ML-r²SCAN gives Cu6Ba7O21 [P-3m1] an elastic anisotropy (universal index) of 0.37.